Neural-network predictions for possibly hypothetical materials.

1. Cd3Se2S (P222, No. 16): ML-r2SCAN+rVV10 conduction-band effective mass 0.123 m_e
2. KNaSnBr6 (P312): ML-r2SCAN+rVV10 conduction-band effective mass 1.00 m_e
3. Li4BeSiO2N2 (Pmmn): ML-r2SCAN meta-GGA conduction-band effective mass 0.58 m_e
4. Na2SbB3Se8 (P21/c): ML-r2SCAN meta-GGA conduction-band effective mass 1.63 m_e
5. Rb4BrClF2 (Imma, No. 74): ML-r2SCAN+rVV10 conduction-band effective mass 0.46 m_e
6. W2GdLiO8 (P2/c, No. 13): ML-r2SCAN+rVV10 conduction-band effective mass 5.7 m_e
7. LaMg18TlZn18O39 (Pc): ML-r2SCAN+U conduction-band effective mass 0.37 m_e
8. Ba2MnAs2O8 (P1, No. 1): ML-r2SCAN+U conduction-band effective mass 0.48 m_e
9. Fr2CuHgBr6 (C2/m): ML-r2SCAN+rVV10 conduction-band effective mass 5.4 m_e
10. UMg2Li2S6 (C2/m, No. 12): ML-r2SCAN meta-GGA conduction-band effective mass 17.9 m_e
11. Na6Mo10O33 (P-1): ML-r2SCAN meta-GGA conduction-band effective mass 12.7 m_e
12. KSb3 (C2/m, No. 12): ML-r2SCAN meta-GGA conduction-band effective mass 0.273 m_e
13. InP2O2N3 (P21/c, No. 14): ML-r2SCAN meta-GGA conduction-band effective mass 0.65 m_e
14. Mg4ThTi5O16 (Cm): ML-r2SCAN meta-GGA conduction-band effective mass 3.7 m_e
15. MgSiO2(TeO3) (Cc): ML-r2SCAN+rVV10 conduction-band effective mass 1.66 m_e
16. Ti2CsSbO6 (P-3, No. 147): ML-r2SCAN meta-GGA conduction-band effective mass 4.1 m_e
17. SnCaSr2Se4 (P2/m, No. 10): ML-r2SCAN+rVV10 conduction-band effective mass 0.39 m_e
18. Ca2AlSnS5 (P-1): ML-r2SCAN+rVV10 conduction-band effective mass 1.10 m_e
19. Rb6SBr4 (P4/mnc, No. 128): ML-r2SCAN+rVV10 conduction-band effective mass 0.41 m_e
20. BiAsO3 (P21/c, No. 14): ML-r2SCAN meta-GGA conduction-band effective mass 0.82 m_e
21. HfIn4Se8 (R3m, No. 160): ML-HSE06 with spin-orbit coupling where it matters, over all directions conduction-band effective mass 0.172 m_e
22. Tl5Ac3Li2Se5S3 (I4/mmm, No. 139): ML-r2SCAN+rVV10 conduction-band effective mass 0.41 m_e
23. InCoCsF6 (Imma, No. 74): ML-r2SCAN+U conduction-band effective mass 0.60 m_e
24. InCdLaSe3 (Cmcm, No. 63): ML-r2SCAN+rVV10 conduction-band effective mass 0.69 m_e